Y0.5Bi0.5ScO3/BaZr0.25Ti0.75O3 on SrTiO3(001) / an ML model of a dielectric-dependent hybrid with spin–orbit coupling (remark: this method failed a lab check) / conduction-band offset (BaZr0.25Ti0.75O3 minus Y0.5Bi0.5ScO3): -1.79 eV
monoclinic Sr3P14 (#14), point defect H(i), in the growth that favours it most / ML-r²SCAN with HSE06 band edges (remark: further charges may be stable) / midgap formation energy: 1.32 eV
triclinic Rb2LaYTa2Nb2O14 (#2) / ML-r2SCAN / modulus of elasticity in shear: 41.3 GPa
Cs3LiTiO4 (P21/c), (10-1) surface, from the bulk band edges / ML-HSE06 / E_vac − E_VBM: 4.15 eV
CaTe(100) covered by LuNiSb(110) / ML-r²SCAN+rVV10 with HSE06 band edges / valence-band offset (LuNiSb minus CaTe): 1.48 eV
orthorhombic MgZr10Sn3Sb7(201) slab (#65) / ML-r2SCAN / surface energy γ: 0.99 J/m^2
interface between a-BeO and Ge / ML-r²SCAN with hybrid band edges (remark: a learned potential made the glass; this method failed a lab check) / conduction band offset (BeO relative to Ge): 4.18 eV
P4/nmm BiOF(001) on Fm-3m CdF2(111), fit 2 / ML-r²SCAN+rVV10 (remark: this method failed a lab check) / ideal work of separation: 0.64 J/m^2
Cs2KAu3Bi2 (R-3m), (01-12) surface / ML-r²SCAN+rVV10 / surface energy γ: 0.35 J/m^2
Ga2AsP(110)–Pt3Sn interface / ML-r2SCAN / specific interface energy γi: 0.17 J/m^2
cubic Mn (#217), Sc in dilute solid solution / ML-r2SCAN / solution energy referenced to the solute's elemental chemical potential: -0.26 eV
a-HfSiO4/Ru interface, interfacial oxygen 4.5 nm⁻² / ML-r2SCAN (remark: a learned potential made the glass; this method failed a lab check) / EWF: 5.31 eV
ZnO(10-10)–ScNi2Ga interface / ML-r2SCAN / specific interface energy γi: -2.12 J/m^2
B3 MgTe, point defect Fe(Mg) / ML-HSE06 (remark: further charges may be stable) / charge-state transition level (0/-) referenced to the VBM: 2.61 eV
Mn2RhCu (Pmm2), (010) surface / ML-r2SCAN / workfunction: 4.40 eV
orthorhombic Ta2Ni3Se8 (#55) / ML-r2SCAN (remark: without LO-TO splitting) / highest phonon wavenumber at q = 0 (without LO–TO splitting): 301 1/cm